Calculated results with some random noise added

HfZrO4 in Pc, Ta on Hf's site next to interstitial H, an ordered alloy
functional: approximate HSE06
remark: some electrons of Ta_Hf–H_i(-6) may be the host's own; Ta_Hf–H_i(-6) may not be converged; the host may rearrange around Ta_Hf–H_i(-6); Ta_Hf(-5) may not be converged
binding energy (positive if they attract) (Ta_Hf(-5) + H_i(-1) → Ta_Hf–H_i(-6)): 0.11 eV

HfO2 in Pca21, nearest-neighbor pair of interstitial H and Sc substituting for Hf
functional: approximate HSE06
fixed-charge binding energy for Sc_Hf(-1) + H_i(-1) → Sc_Hf–H_i(-2): -0.13 eV

monoclinic ZrO2, Ta on the Zr sublattice with H at an interstitial site as its nearest neighbour
functional: approximate HSE06
binding energy with the Fermi level at the host's own trapped hole's level: -0.2 eV